ML-r²SCAN+rVV10 gives Ca4Th2SnTe9 (P21) a formation energy from the elements of -1.51 eV/atom.